Estimates for ideal, clean interfaces

compound  method  remark  ideal work of separation (W_sep) [J m-2]
orthorhombic BaCl2(001) on a hexagonal MgTe(10-10) substrate  ML-r2SCAN+rVV10  -  0.81
orthorhombic Ba2ZnSb2(010) on a cubic Ag2O(110) substrate  ML-r2SCAN+rVV10  -  1.7
α2-Ti3Al(0001) on a cubic Si(111) substrate  ML-r2SCAN+rVV10  this method failed a lab check: work of separation  3.61
tetragonal Ta5Ge3(110) on a fcc Al(100) substrate  ML-r2SCAN+rVV10  -  3.39